Neural-network predictions for materials that may not exist.

ML-r²SCAN+rVV10 run on a-CaO–Al2O3–SiO2–GeO2 (41.4 mol% CaO, 18.3 mol% Al2O3, 22.5 mol% SiO2, 17.8 mol% GeO2) (remark: a learned potential made the glass) finished: mean nearest-neighbour bond distance = 2.029 angstrom
ML-r²SCAN run on Sc4SbSiTe2 [P2/m] finished: avg. Im ε_inter for λ from 800 to 2500 nm = 7.4
ML-HSE run on Sr2YbAsCl3 [P4/mmm] finished: predicted smallest direct band-gap energy Eg,dir = 1.61 eV
ML-r²SCAN run on HfFeIrZn [F-43m] finished: formation enthalpy with spin-orbit coupling = -0.39 eV per atom
ML-r²SCAN run on YIr4Si2 [P4_2/mnm] finished: solar absorptance of an opaque sample = 46.4 %
ML-r²SCAN run on Ni3B [I-4] finished: DOS(EF) = 0.677 per eV per atom
ML-r²SCAN run on Ba2Sr2Ca2H7Br4F [Pmm2] finished: cohesive energy (E_coh) = 3.46 eV per atom
ML-r²SCAN+rVV10 run on trigonal TiSe2 (0001)/monoclinic ZrSe3 (001) stack, fit 2 finished: potential step due to the interface dipole = 0.21 eV